Machine-learning estimates for known or invented materials (not simulated directly):

| formula | symmetry | method | plasma energy ħω_p [eV] |
|---|---|---|---|
| AgLaSn | P6₃/mmc, no. 194 | ML-r²SCAN | 1.52 |
| Au₂Pd₃Pt₂ | P-1, no. 2 | ML-r²SCAN | 4.50 |
| ordered K₁.₅Na₁.₅Si₅Pt₁₀ | R32, no. 155 | ML-r²SCAN | 2.44 |
| BaIr2Pb2 | R3 | ML-r²SCAN | 1.80 |
| Ge₄Ni₃RhY₂ | P-4m2, no. 115 | ML-r²SCAN | 4.26 |
| CScTi | R-3m, no. 166 | ML-r²SCAN | 2.55 |
| Fe₄Ga₃V | I4/mmm, no. 139 | ML-r²SCAN | 2.58 |
| AgCeCuGa₂ | C2/m, no. 12 | ML-r²SCAN | 3.37 |
| GdFe6Ga6 | Fmm2 | ML-r²SCAN | 2.88 |
| Hf2AgN | P63/mmc | ML-r²SCAN | 3.92 |
| MgP₃Sn₂Zr₆ | Pm, no. 6 | ML-r²SCAN | 2.46 |
| AuC₂Ca₆ | C2/m, no. 12 | ML-r²SCAN+rVV10 | 2.61 |